Learned estimates of DFT results for materials that may not exist

Within ML-r2SCAN+U, ZrTiSiSnO8 (Cmcm, orthorhombic) (T/K = 300) is found to have a frequency below which heat is carried (90%) of 279 cm-1.
Ba6IrPdAu2 (R3, rhombohedral) was studied in ML-DFT-r2SCAN, where its elastic constant (C11) equals 37 GPa.
Within ML-HSE06 + SOC, the junction between indium phosphide and In0.125Al0.75Ga0.125Sb (substrate: In0.25Al0.75Sb(001)) is found to have a predicted second layer's gap of 1.33 eV.
Within ML-r2SCAN+U, LuTi2O5 (Pbam) is found to have a highest phonon frequency of 811 cm-1.